Machine-learning estimates for materials that may not exist

amorphous germanium-tellurium-sulfur (40 at.% Ge, 20 at.% Te and 40 at.% S) by ML-HSE (remark: a learned potential made the glass) → predicted band gap E_g excluding band-tail states 1.87 eV
amorphous S0.74Ga0.1Sb0.09Ge0.07 by ML-r2SCAN+D3 (remark: a learned potential made the glass) → predicted band gap E_g excluding band-tail states 1.70 eV
amorphous Mg57Sb43 oxynitride with 10% N by ML-r²SCAN (remark: a learned potential made the glass) → predicted band gap including tail states 2.59 eV
amorphous As51Y49 oxynitride with 27% N by ML-HSE (remark: a learned potential made the glass) → predicted band gap including tail states 3.76 eV
amorphous silicon aluminum oxynitride (Si0.85Al0.15O1.003N0.615) by ML-HSE (remark: a learned potential made the glass) → predicted band gap including tail states 4.71 eV
amorphous aluminum silicon oxynitride (Al0.5Si0.5O1.105N0.43) by ML-HSE (remark: a learned potential made the glass) → predicted band gap including tail states 4.48 eV
amorphous silicon scandium aluminum oxynitride (Si0.48Sc0.32Al0.2O1.16N0.387) by ML-HSE (remark: a learned potential made the glass) → predicted band gap including tail states 4.34 eV
amorphous S68Ta20Ti12 oxide by ML-r²SCAN (remark: a learned potential made the glass) → predicted band gap including tail states 2.89 eV
amorphous Si56Pt29Y15 oxide by ML-HSE (remark: a learned potential made the glass) → predicted band gap including tail states 4.57 eV
amorphous Ta0.6Si0.25Al0.11Sr0.04O2.21 by ML-HSE (remark: a learned potential made the glass) → predicted band gap including tail states 4.84 eV
amorphous Se0.88As0.08S0.04 by ML-HSE (remark: a learned potential made the glass) → predicted band gap E_g excluding band-tail states 2.22 eV
amorphous silicon yttrium oxynitride (Si0.85Y0.15O1.4N0.35) by ML-HSE (remark: a learned potential made the glass) → predicted band gap including tail states 4.79 eV